Machine-learning estimates, not calculations

formula & symmetry & system & method & migration barrier [eV] \\
\hline
TiO2 & P42/mnm & Ta migration by the interstitial mechanism, rutile, charge +5 & estimated r2SCAN meta-GGA & 1.29 \\
SnO2 & P42/mnm & Pd migration by the interstitial mechanism, rutile, charge 0 & ML-estimated r2SCAN meta-GGA & 0.39 \\
trigonal GeO$_{2}$ (germania) & P3$_{1}$21 & diffusion of interstitial B, α-quartz, q=0 & ML-predicted r2SCAN meta-GGA & 1.77 \\
cubic In$_{2}$O$_{3}$ (indium(III) oxide) & Ia$\bar{3}$ & diffusion of interstitial Ge, bixbyite, q=0 & ML-estimated r2SCAN meta-GGA & 1.15 \\
cubic ZnTe (zinc telluride) & F$\bar{4}$3m & V$_{\mathrm{Zn}}$-mediated Cu$_{\mathrm{Zn}}$ diffusion, zinc-blende, q=-2 & surrogate r2SCAN meta-GGA & 1.22 \\
cubic AlAs (aluminum arsenide) & F$\bar{4}$3m & V$_{\mathrm{As}}$-mediated F$_{\mathrm{As}}$ diffusion, zinc-blende, q=-1 & estimated HSE06 hybrid DFT & 2.55 \\
tetragonal ZrO$_{2}$ (zirconium dioxide) & P4$_{2}$/nmc & diffusion of interstitial Fe, tetragonal, q=0 & ML-estimated HSE06 hybrid DFT & 1.09 \\
HfSiO4 & I41/amd & Pd migration by the interstitial mechanism, zircon-type, charge +4 & surrogate HSE06 hybrid DFT & 1.3 \\
cubic SiC (silicon carbide) & F$\bar{4}$3m & V$_{\mathrm{Si}}$-mediated H$_{\mathrm{Si}}$ diffusion, 3C, q=-1 & surrogate r2SCAN meta-GGA & 3.58 \\
trigonal La$_{2}$O$_{3}$ (lanthana) & P$\bar{3}$m1 & diffusion of interstitial Pd, hexagonal, q=0 & estimated r2SCAN meta-GGA & 0.7 \\